Approximate values: calculated results with some random noise added.

Approximate hybrid DFT (HSE06) energy on the substitutional site in the interior of Ge relative to the main interface site for a substitutional Bi impurity (Ge or Si site) at the Ge-on-Si(110) interface (1.59 x 10^14 cm^-2): about -0.1 eV.
The E(Si site, 5th atomic layer of Si) − E(main interface site) that approximate DFT (r2SCAN) assigns to a substitutional P impurity (Ge or Si site) at the Ge-on-Si(110) interface (1.59 x 10^14 cm^-2) is about -0.04 eV.
The value we adopt for the approximate PBE0 trap level E_t − E_v (3+/2+) of a carbon–yttrium defect pair (CO–YZr) in monoclinic ZrO2 (#14) is about 3.43 eV.
For reference, the approximate DFT (r2SCAN) upper limit of the migration energy for three-dimensional diffusion for C migration by the vacancy mechanism in Si2N2O (Cmc21, orthorhombic, on N's site, paired with a vacancy of N, charge 0) is about 7.8 eV.
The predicted VBM of In0.4375Al0.5625P relative to Al0.25Ga0.75As for the interface of InAlP (In content 43.75%) with AlGaAs (Al content 25%), strained to GaAs (110), using approximate HSE06 + SOC, is -0.6 eV.
We report the approximate HSE06 + SOC VBM of MgSe0.8125Te0.1875 relative to In0.9375Al0.0625As0.9375P0.0625 for the interface of MgSeTe (Te content 18.75%) with In0.9375Al0.0625As0.9375P0.0625, strained to ZnSe0.3125Te0.6875 (110) as -1.5 eV.
The approximate r2SCAN+rVV10 with HSE06 band edges functional places the CBM of MgPdF6 relative to LaAlO3 for the rhombohedral MgPdF6(01-12)/rhombohedral LaAlO3(0001) heterojunction at -3.31 eV.
